Machine-learning estimates, not calculations

crystal; space group; case; functional; remark; result
bixbyite Sc2O3; -; V_O vacancy paired with a Cl interstitial; ML-predicted HSE06; shallow levels aren't counted; -1/-2 thermodynamic level below the CBM 0.04 eV
silicon; -; I on Si's site next to Zn on Si's site; ML-predicted HSE06; -; stabilization energy of the pair in I_Si(+2) + Zn_Si(-2) → I_Si–Zn_Si(0) 2.61 eV
bixbyite In2O3; -; Mo_In-Co_i pair; ML-HSE06; -; binding energy (positive if they attract) (Mo_In(+1) + Co_i(+1) → Mo_In–Co_i(+2)) -0.29 eV
wurtzite ZnO; -; In_Zn-Cu_i pair; ML-HSE06; -; energy gain upon In_Zn(+1) + Cu_i(+1) → In_Zn–Cu_i(+2) -0.49 eV
W; Im-3m; vacancy-mediated Sb diffusion, bcc, on W's site, paired with a vacancy of W; estimated r2SCAN; -; energy barrier for diffusion (excluding formation) 2.19 eV
monoclinic HfO2; P21/c; Al on Hf's site next to Fe on Hf's site; ML-HSE06; -; defect-pair binding energy for Al_Hf(0) + Fe_Hf(+1) → Al_Hf–Fe_Hf(+1) 0.55 eV
wurtzite GaN; -; complex of the N vacancy and Y on the Ga sublattice at nearest-neighbour separation; estimated HSE06; shallow levels aren't counted; transition level above valence band (+2/+1) 0.49 eV
InGaZnO4; P2/m; Al migration by the interstitial mechanism, ordered crystalline, charge +1; ML-predicted r2SCAN; -; kinetic barrier to long-range diffusion 1.32 eV
Hf0.5Zr0.5O2 in hafnia's polar orthorhombic form, with Hf and Zr in alternate (001) planes; -; complex of a single O interstitial and the V_Zr defect at nearest-neighbour separation; ML-predicted HSE06; -; binding energy (positive if they attract) (v_Zr(0) + O_i(0) → v_Zr–O_i(0)) 2.2 eV
4H-SiC; -; Ga_Si substitution next to a Cl interstitial; estimated HSE06; shallow levels aren't counted; 0/-2 level, VBM-referenced 2.88 eV
zinc-blende InP; -; B in place of one In atom next to N in place of one P atom; ML-HSE06; -; complex binding energy with E_F at the conduction band's bottom -0.3 eV
zinc-blende SiGe; F-43m; complex of W substituting for Ge and an interstitial Na atom at nearest-neighbour separation, an ordered alloy; estimated HSE06; -; binding energy (positive if they attract) (W_Ge(+1) + Na_i(+1) → W_Ge–Na_i(+2)) -0.14 eV
zinc-blende ZnTe; -; Mn at an interstitial site adjacent to interstitial H; ML-HSE06; shallow levels aren't counted; +1/0 charge-state transition energy above the VBM 0.69 eV
2H-MoS2; P63/mmc; titanium on the molybdenum site beside scandium at a molybdenum site; ML-estimated HSE06; -; binding energy (positive if they attract) (Fermi level at the valence band's top) 0.22 eV
m-ZrO2; -; substitutional nitrogen on the oxygen sublattice paired with interstitial potassium; estimated HSE06; -; complex binding energy for total charge +6 -0.34 eV
tetragonal SrTiO3; I4/mcm; Si_Sr substitutional defect paired with substitutional Zr on the Ti site at nearest-neighbour distance; ML-predicted HSE06; -; charge-conserving binding energy for Si_Sr(+2) + Zr_Ti(0) → Si_Sr–Zr_Ti(+2) 0.04 eV
zinc-blende GaAs; F-43m; interstitial Li atom with Sn occupying one Ga site as its nearest neighbour; estimated HSE06; -; charge-conserving binding energy for Sn_Ga(+1) + Li_i(+1) + 2 e⁻ → Sn_Ga–Li_i(0) -0.05 eV
wurtzite AlN; -; In on Al's site next to interstitial N; ML-HSE06; shallow levels aren't counted; location of ε(+2/+1) above the valence band edge 0.65 eV
rutile GeO2; P42/mnm; 1NN complex of Sn at a site normally held by Ge with an interstitial Be atom; ML-estimated HSE06; -; binding energy evaluated at the valence band's top 0.05 eV
rutile TiO2; -; N in place of one O atom next to P replacing a Ti atom; ML-estimated HSE06; -; binding energy associated with N_O(+7) + P_Ti(+1) → N_O–P_Ti(+8) 0.56 eV
beta-Ga2O3; C2/m; Re_Ga substitutional defect and the Fe-on-Ga substitution on neighbouring sites; ML-HSE06; -; binding energy of the +3 complex 0.06 eV
α-Al2O3; R-3c; single Cu atom replacing Al in the first coordination shell of Ga substituting for Al; estimated HSE06; -; binding energy of the complex formed via Cu_Al(+1) + Ga_Al(0) → Cu_Al–Ga_Al(+1) 0.02 eV
rhombohedral LiTaO3; -; Pd_int with charge 0; surrogate r2SCAN; -; migration barrier 0.76 eV
HfSiO4; I41/amd; La_Hf-V_O complex; ML-estimated HSE06; -; neutral-state association energy 3.58 eV